| formula | symmetry | method | elastic shear modulus [GPa] |
|---|---|---|---|
| LaAgAu2 | Cmcm | ML-r2SCAN | 22.6 |
| Li6Zr2O7 | I41/acd | ML-r2SCAN | 67 |
| Sr3Co2O8 | R-3m, no. 166 | ML-r2SCAN+rVV10 | 39.9 |
| K4Cu2O | P4/nmm, no. 129 | ML-r2SCAN | 7.2 |
| Sc2Al16GaCu7 | P-6 | ML-r2SCAN | 61 |
| Ta2Nb2AlAsC2 | P-6m2, no. 187 | ML-r2SCAN | 124 |
| KHgAlF6 | P-31c, no. 163 | ML-r2SCAN | 14.3 |
| Rh4PtAl5 | P4/mmm, no. 123 | ML-r2SCAN | 96 |